A fitted model's guesses for known or invented materials.

1. Al0.125Ga0.875As/Al0.1875Ga0.8125As on GaAs(001): ML-HSE06 + spin-orbit coupling (remark: this method failed a lab check) barrier height for electrons going from Al0.125Ga0.875As to Al0.1875Ga0.8125As 0.0 eV
2. InGaAs (In content 56.25%)/AlSb heterostructure, coherently strained to (001)-oriented InAs: ML-HSE06 + spin-orbit coupling (remark: this method failed a lab check) barrier height for electrons going from In0.5625Ga0.4375As to AlSb 1.3 eV
3. Zn0.375Cd0.625S0.0625Se0.9375/AlGaSb (Al content 25%) heterostructure, coherently strained to (110)-oriented Hg0.3125Cd0.6875S: ML-HSE06 + spin-orbit coupling (remark: this method failed a lab check) barrier height for electrons going from Zn0.375Cd0.625S0.0625Se0.9375 to Al0.25Ga0.75Sb 0.7 eV
4. In0.125Ga0.875As/Al0.0625Ga0.9375As0.625Sb0.375 on In0.0625Al0.875Ga0.0625As(001): ML-HSE06 + spin-orbit coupling (remark: this method failed a lab check) barrier height for electrons going from In0.125Ga0.875As to Al0.0625Ga0.9375As0.625Sb0.375 0.3 eV